Nb<sub>2</sub>CuC (P6<sub>3</sub>/mmc); ML-DFT-r2SCAN; modulus of elasticity in shear: 63 GPa
La<sub>2</sub>Hf<sub>2</sub>O<sub>7</sub> (C2/m); ML-DFT-HSE06; electronic contribution to the dielectric constant: 3.29